Estimates for ideal, clean interfaces

crystal  method  remark  work of separation [J m⁻²]
tetragonal AgIn5Se8(001)/cubic PbTiO3(110) stack  ML-r²SCAN+rVV10  -  0.59
Fm-3m Rh(100) on I-4 ZnIn2Se4(100)  ML-r²SCAN+rVV10  this method failed a lab check: work of separation  1.91
Fm-3m NaF(100) on P-3m1 ZrSe2(0001)  ML-r²SCAN+rVV10  -  0.23
hexagonal SrIn2P2(0001)/tetragonal HfO2(101) stack  ML-r²SCAN+rVV10  -  1.14
Fm-3m PbTe(100) on Fm-3m MgO(100)  ML-r²SCAN+rVV10  -  0.38
cubic AlSb(100)/monoclinic ZrS3(001) stack  ML-r²SCAN+rVV10  -  0.33
orthorhombic Cu3Al(001)/cubic Au(100) stack  ML-r²SCAN+rVV10  -  2.72
hexagonal Hf2S(10-12)/cubic Cu(100) stack  ML-r²SCAN+rVV10  -  3.45
rhombohedral RbDyS2(0001)/cubic GaAs(111)A stack  ML-r²SCAN+rVV10  -  0.3
tetragonal BiOBr(001)/monoclinic MgMoO4(110) stack  ML-r²SCAN+rVV10  -  0.23
C2/m CoGe(110) on C2/m Lu2Si2O7(010)  ML-r²SCAN+rVV10  this method failed a lab check: work of separation  1.12
cubic CoS2(100)/tetragonal Gd2BiO2(001) stack  ML-r²SCAN+rVV10  -  3.19
cubic Nb(110)/rhombohedral CaSnF6(01-12) stack  ML-r²SCAN+rVV10  this method failed a lab check: work of separation  1.8
cubic TiRe(100)/cubic HfRu(100) stack  ML-r²SCAN+rVV10  -  7.69
C2/m Ni3Sn4(100) on Fm-3m NaCl(100)  ML-r²SCAN+rVV10  this method failed a lab check: work of separation  0.74
cubic PdSb2(111)/hexagonal Tm(0001) stack  ML-r²SCAN+rVV10  -  3.3